Machine-learning estimates for real and hypothetical materials (not first-principles results):

With ML-r2SCAN+rVV10 with HSE06 band edges, we obtain for monolayer SnO on RuO2(110) (remark: this method failed a lab check) an electron Schottky barrier of 2.32 eV.